Predictions of a model fitted to DFT for real and hypothetical materials

- orthorhombic Si2N2O (110) deposited on hexagonal PbI2 (0001) [4H polytype]: ML-r²SCAN+rVV10 with HSE06 band edges valence offset (film less substrate) -0.4 eV
- monoclinic Cd4Ag2Sr9O14 [C2/m]: ML-DFT-r2SCAN electronic permittivity by r2SCAN 4.2